{"compound": "Rb₂CuZn₂O₄", "space_group": "C2/m", "method": "ML-HSE06", "estimated band gap [eV]": 3.09}
{"compound": "ScF3", "space_group": "Pm-3m", "system": "O on F's site, in the growth that favours it most", "method": "ML-r²SCAN with HSE06 band edges", "remark": "further charges may be stable", "E_form (EF at midgap) [eV]": 1.80}
{"compound": "RbSmW₂O₈ (110) surface", "space_group": "C2/c", "method": "ML-r²SCAN+rVV10", "remark": "4f levels left out", "ionization energy [eV]": 6.56}
{"compound": "Tc₃Y/a-Al₂O₃ interface", "method": "ML-r²SCAN", "remark": "a learned potential made the glass", "unrelaxed work of adhesion [J/m^2]": 2.85}